# Values estimated by a neural network for real and hypothetical materials

## H8P14S2 [No. 14]
ML-r2SCAN+rVV10 results
vl: 3.58 km/s

## In2AlY [R-3m]
ML-r2SCAN results
vl: 4.24 km/s

## AgLa2Pt4Si3 [No. 115]
ML-r2SCAN results
vl: 4.06 km/s

## LaSr7 [No. 225]
ML-r2SCAN results
vl: 2.81 km/s

## osmium disilicide [No. 64]
ML-r2SCAN results
vl: 6.54 km/s

## LaGa2AlSe6 [Cmc21]
ML-r2SCAN results
vl: 3.46 km/s

## AgAs7 [No. 87]
ML-r2SCAN results
vl: 3.30 km/s

## Fr2PuCl6 [P-3m1]
ML-r2SCAN+U+rVV10 results
vl: 2.36 km/s

## Ag4CaSrZn4 [No. 156]
ML-r2SCAN results
vl: 3.51 km/s

## Cu3Zn2 [No. 43]
ML-r2SCAN results
vl: 4.82 km/s

## Hf2Ti2C3 [C2/m]
ML-r2SCAN results
vl: 6.70 km/s

## Sn3Y2Zn6 [No. 189]
ML-r2SCAN results
vl: 4.16 km/s

## HfNbSc4TaY [No. 148]
ML-r2SCAN results
vl: 4.12 km/s

## Sc9Si4Th [No. 166]
ML-r2SCAN results
vl: 5.80 km/s

## B7CrHo3 [No. 63]
ML-r2SCAN results
vl: 6.88 km/s

## Ca3Pt5SrZn [No. 187]
ML-r2SCAN results
vl: 3.71 km/s

## Cu3Mg2O5 [No. 65]
ML-r2SCAN results
vl: 6.88 km/s

## Be4Co5MnTi2 [No. 82]
ML-r2SCAN results
vl: 6.93 km/s

## HgSe4Sn3 [No. 166]
ML-r2SCAN+rVV10 results
vl: 3.40 km/s

## La3Rh2In3 [C2/m]
ML-r2SCAN results
vl: 3.66 km/s

## NaCrF4 [P21/c]
ML-r2SCAN+U+rVV10 results
vl: 5.02 km/s

## Bi2CuF8 [No. 14]
ML-r2SCAN results
vl: 3.33 km/s

## RhRu2YZr [No. 123]
ML-r2SCAN results
vl: 5.43 km/s

## ScZr3 [No. 44]
ML-r2SCAN results
vl: 5.13 km/s

## Ga12La7Pd6Zn6 [No. 5]
ML-r2SCAN results
vl: 4.29 km/s

## CaSr4Y19 [No. 1]
ML-r2SCAN results
vl: 3.82 km/s

## CaMgIn6 [P4/mmm]
ML-r2SCAN results
vl: 3.03 km/s

## HfO8TiZn4 [No. 12]
ML-r2SCAN results
vl: 6.06 km/s

## AsHfNZn [No. 166]
ML-r2SCAN results
vl: 4.74 km/s

## NpOF [P4/nmm]
ML-r2SCAN results
vl: 4.33 km/s

## Ti3TaIr2 [P4/mmm]
ML-r2SCAN results
vl: 4.91 km/s

## B8Br2CoH8N2S2 [No. 15]
ML-r2SCAN+rVV10 results
vl: 3.57 km/s